crystal & space group & theory & effective hole mass [m0] \\
\hline
Hg2ZrGeS4 & I-4 & ML-DFT-r2SCAN & 0.87 \\
Ca2BeSi2O7 & P-421m & ML-r²SCAN+rVV10 & 4.7 \\
monoclinic SrFe$_{2}$V$_{2}$O$_{8}$F$_{2}$ & C2/m, #12 & ML-r²SCAN+U & 4.3 \\
cubic AgCu$_{2}$Br$_{3}$ & P4$_{3}$32, #212 & ML-r²SCAN+rVV10 & 4.2 \\